Surrogate-model predictions

## P63/mmc Ru(0001) on P63/mmc PtSn(10-10)
ML-predicted r2SCAN+rVV10 results
work of separation: 2.63 J/m²

## SrHg(110) [Pm-3m]/AuSn4(001) [Ccce] interface
ML-predicted r2SCAN+rVV10 results
work of separation: 1.57 J/m²

## ZrH2(112) [I4/mmm]/VB(111) [Cmcm] interface
ML-predicted r2SCAN+rVV10 results
work of separation: 3.14 J/m²

## IrO2(101) [P4_2/mnm]/HfB2(10-11) [P6/mmm] interface
ML-predicted r2SCAN+rVV10 results
work of separation: 3.9 J/m²